Estimates, from a fitted model

Columns: ML-estimated C13 [GPa]; ML-estimated enthalpy of formation ΔH_f [eV/atom]; ML-estimated thermal conductivity [W m⁻¹ K⁻¹]; ML-estimated volume per atom [Å³]
PrOF = 81, -4.2, 4.9, 15.2
CaIF = 13.9, -3.0, 2.3, 25
CaFe4BAs3O16 = 82, -1.9, 3.7, 11.9
SbTe = 26.5, -0.12, 1.0, 32
Cs2Li2In2SnS7 = 19.3, -1.1, 0.9, 27
MgGe4Ru = 55, -0.23, 4.5, 17.1
RbCaBr3 = 9.0, -2.3, 0.8, 35
NbGe3 = 69, -0.30, 18, 16.7
Ti0.8Mn0.2 = 83, -0.09, 12, 16.0
ZrSiSe4 = 17.7, -1.0, 1.7, 25
C4Er2H2O11P2 = 33.7, -2.1, 2.4, 12.7
Sr(HO)2 (P-3m1, trigonal) = 10.0, -2.0, 8, 12.0
VGaO4 = 81, -2.3, 3.9, 11.9
RhS = 122, -0.47, 15, 14.8
CaMn2BrF5 = 47.1, -3.1, 1.8, 15.9
CeCo2B2C = 117, -0.53, 10, 11.1